Surrogate-model predictions for real and hypothetical materials.

[an ML model of the study of adsorption in HSE06+D4 (starting from r2SCAN's structures)] PtBa8N2 (space group C2/m, monoclinic), (010) surface plane: energy of adsorption of H2O from the D4-corrected HSE06 hybrid functional = -0.84 eV
[ML-RPBE] HfWC2 (space group R-3m), (01-12) surface: N adsorption energy (RPBE) = -0.41 eV
[ML-RPBE] ZnGeSb2 (space group P-4m2, tetragonal), (100) surface plane: DFT-RPBE CO adsorption energy = -0.29 eV
[an ML model of the study of adsorption in HSE06+D4 (starting from r2SCAN's structures)] InScN2 (space group P4/mmm, tetragonal), (112) surface plane: adsorption energy of sulfur from HSE06 with the D4 dispersion correction = -1.08 eV
[ML-r2SCAN] MoTaB2 (space group C2/m, monoclinic), (100) surface plane: E_ads(N) from r2SCAN = -2.08 eV
[ML-r2SCAN] Hf3K3Sb4 (space group I-43d), (110) surface: E_ads(S) from r2SCAN = -3.01 eV
[ML-r2SCAN] Al3Hf2 (space group P4/m, tetragonal), (100) surface plane: r²SCAN adsorption energy of NH3 = -1.15 eV
[ML-RPBE] NiBBi (space group C2/m, monoclinic), (20-1) surface plane: DFT-RPBE CH3 adsorption energy = 1.18 eV
[ML-RPBE] Al2TaO8 (space group P-3m1, trigonal), (0001) surface plane: H adsorption energy (RPBE) = -1.46 eV
[an ML model of the study of adsorption in HSE06+D4 (starting from r2SCAN+rVV10's structures)] Bi3HgTl2SbAs2 (space group P4mm, tetragonal), (101) surface plane: adsorption energy of hydrogen from HSE06 with the D4 dispersion correction = 0.08 eV
[an ML model of the study of adsorption in HSE06 (starting from r2SCAN's structures)] Rh4In3Au (space group P2/m), (001) surface: sulfur adsorption energy calculated with the HSE06 hybrid functional = -1.14 eV
[ML-RPBE] TiNbSi2NiRu (space group R-3, rhombohedral), (11-20) surface plane: S adsorption energy (RPBE) = -2.45 eV
[ML-RPBE] Rb8Mo3O16V (space group P-1, triclinic), (100) surface plane: N adsorption energy (RPBE) = 1.53 eV
[ML-r2SCAN] CuSrSi (space group P2_1/c, monoclinic), (120) surface plane: E_ads(H) from r2SCAN = -0.64 eV
[ML-RPBE] In4NiSc (space group Cmcm, orthorhombic), (130) surface plane: DFT-RPBE NH2 adsorption energy = -0.57 eV
[an ML model of the study of adsorption in HSE06+D4 (starting from r2SCAN's structures)] Mn3C2 (space group Pnma), (111) surface: adsorption energy of hydrogen from HSE06 with the D4 dispersion correction = -0.83 eV